Surrogate-model predictions

According to estimated HSE06 hybrid DFT, interstitial cobalt diffusion in 4H-silicon carbide (space group P6_3mc, #186) (2+ charge state) has a migration barrier of 2.18 eV.

According to surrogate HSE06 hybrid DFT, Si on Ga's site next to Sr on Ga's site in zinc-blende GaAs (space group F-43m) has an Eb (Fermi level at the conduction band minimum, energy released on pairing) of 0.45 eV.

At the ML-predicted HSE06 hybrid DFT level, the B_Ti-Fe_i associate in tetragonal STO (space group I4/mcm, #140) shows an Eb ((B_Ti–Fe_i)^{+} formed from B_Ti^{-} + Fe_i^{2+}, energy released on pairing) of 0.92 eV.

At the estimated HSE06 hybrid DFT level, F on N's site next to interstitial Be in wurtzite GaN (space group P63mc) shows an Eb ((F_N–Be_i)^{4+} formed from F_N^{2+} + Be_i^{2+}, energy released on pairing) of -1.8 eV.